Calculated results with some random noise added

compound & case & method & remark & transition level below conduction band (0/-1) [eV] \\
\hline
theta-aluminum oxide & Ga_{Al} center & approximate HSE06 & at or just beyond a band edge in HSE06 & -0.11 \\